Estimated by a model fitted to DFT

With surrogate HSE06, we obtain for Li on Ga's site next to interstitial Co in hexagonal GaN a pair binding energy (Li_Ga(-2) + Co_i(+1) → Li_Ga–Co_i(-1)) of 1.93 eV.
Calculations on the -2 state of interstitially diffusing S in C in Fd-3m (diamond-cubic) with ML-estimated HSE06 yield an activation energy for migration of 3.89 eV.
With surrogate HSE06, we obtain for the Ca-on-Hf substitution adjacent to Te substituting for O in monoclinic HfO2 a binding energy (positive if they attract) (between neutral defects) of 3.45 eV.
With ML-estimated HSE06, we obtain for the Al_Si-N_C pair in 3C-SiC a charge-neutral pair binding energy of 2.94 eV.
Calculations on Ge at a site normally held by Hf as a nearest neighbour of a single Ta atom replacing Zr in HfZrO4 in Pc (an ordered alloy) with ML-predicted HSE06 yield a complex binding energy with E_F at the host's own trapped hole's level of 0.06 eV.
Calculations on substitutional Cl on the O site next to a single Ta atom replacing Be in wurtzite BeO with estimated HSE06 (remark: shallow levels aren't counted) yield a +1/0 level relative to the VBM of 6.44 eV.
With ML-estimated HSE06, we obtain for a complex of an extra, interstitial H atom and a Li_i interstitial in silicon (remark: shallow levels aren't counted) a transition level for +2/0 relative to the VBM of 0.09 eV.
Calculations on Si substituting for N next to substitutional Sc on the Si site in β-Si3N4 with surrogate HSE06 yield a binding energy (positive if they attract) (between neutral defects) of 3.65 eV.
With estimated HSE06, we obtain for the O monovacancy immediately neighbouring interstitial Mn in β-Ga2O3 an energy released by the reaction v_O(0) + Mn_i(+1) → v_O–Mn_i(+1) of 0.64 eV.
Calculations on the nearest-neighbour pair of the O monovacancy and La substituting for Al in θ-Al2O3 with ML-predicted HSE06 yield an energy released by the reaction La_Al(0) + v_O(0) → La_Al–v_O(0) of 0.95 eV.
With surrogate HSE06, we obtain for Zn on the Y site paired with an extra, interstitial Mn atom in cubic Y2O3 in Ia-3 an energy released by the reaction Zn_Y(0) + Mn_i(+4) → Zn_Y–Mn_i(+4) of 1.31 eV.
Calculations on interstitial Cr atoms [0] in fluorite CaF2 with ML-estimated HSE06 yield a migration barrier of 1.09 eV.
Calculations on the Nb-on-Mo substitution next to substitutional Sc on the Mo site in molybdenite (MoS2) in P63/mmc with ML-estimated HSE06 yield a binding energy of the neutral pair of -0.14 eV.
With ML-estimated HSE06, we obtain for the nearest-neighbour configuration of a single B vacancy and Zn occupying one B site in BN in F-43m (remark: shallow levels aren't counted) a E_C − ε(-2/-3) of 2.28 eV.
Calculations on Mn on B moving with a neighbouring V_B [0] in zinc-blende BAs with estimated r2SCAN yield a migration barrier of 3.59 eV.
Calculations on a complex of P on the Si sublattice and S occupying one O site at nearest-neighbour separation in α-quartz SiO2 with surrogate HSE06 yield a binding energy (positive if they attract) (P_Si(+1) + S_O(+1) → P_Si–S_O(+2)) of -1.28 eV.
With ML-estimated HSE06, we obtain for Ca in interstitial configuration in charge state +2 in YF3 in Pnma (orthorhombic) a migration barrier of 1.74 eV.
With estimated r2SCAN, we obtain for interstitial H [-1] in LiTaO3 in R3c (rhombohedral) a diffusion barrier of 0.75 eV.
With ML-HSE06, we obtain for the S_Ge-Li_i complex in diamond-cubic Ge in Fd-3m a defect-pair binding energy for S_Ge(0) + Li_i(+1) + 2 e⁻ → S_Ge–Li_i(-1) of 0.65 eV.
With ML-estimated HSE06, we obtain for the nearest-neighbour configuration of Ta occupying one Al site and the S_N substitutional defect in wurtzite AlN a binding energy of the pair in charge state +3 of -1.29 eV.
Calculations on nitrogen substituting for oxygen next to nitrogen in place of one oxygen atom in litharge-type SnO with ML-estimated HSE06 (remark: shallow levels aren't counted) yield a transition level below conduction band (-1/-2) of 0.2 eV.
Calculations on the Ni_i defect and one Be atom in an interstitial position side by side in cubic Sc2O3 with surrogate HSE06 yield a binding energy of the neutral pair of 0.64 eV.
Calculations on Hf on Ga's site next to Se on As's site in zinc-blende GaAs with ML-estimated HSE06 (remark: shallow levels aren't counted) yield a position of the +2/0 level above the VBM of 1.11 eV.
Calculations on C_O–V_O pair in charge state 0 in rutile GeO2 with ML-predicted HSE06 yield a migration barrier of 2.9 eV.